Rough figures, taken from calculations and perturbed at random

At the approximate HSE06 level, a single C atom replacing O adjacent to In occupying one Hf site in monoclinic HfO2 [P21/c] shows a ε(0/-3) referenced to the valence band edge of 3.54 eV.
According to approximate HSE06, Mg on Si's site next to N on C's site in 4H-SiC has a binding energy evaluated at mid-gap of 1.92 eV.
According to approximate HSE06, Ca on Al's site next to Si on Al's site in wurtzite AlN has a (+2/+1) level measured from the valence band maximum of -0.73 eV.
At the approximate HSE06 level, a single N atom replacing O in the first coordination shell of Si substituting for Al in θ-Al2O3 shows a Fermi-level-dependent binding energy at mid-gap of 1.45 eV.